Estimates from a network trained on simulations:

When a-SiO2-Al2O3-Sc2O3-Y2O3 (molar ratio 51.9:24.4:17.8:5.9) is calculated with an ML model of a learned potential, the ρ is 3.1 g/cc.
We ran an ML model of a learned potential on a-Si0.58Al0.29Ti0.13O1.09N0.51 and found that its ρ is 2.8 g/cc.
We ran an ML model of a learned potential on amorphous Ge7Al22Ga21S50 and found that its ρ is 3.0 g/cc.
When a-Se64Sb20Ge12As4 is calculated with an ML model of a learned potential, the ρ is 4.6 g/cc.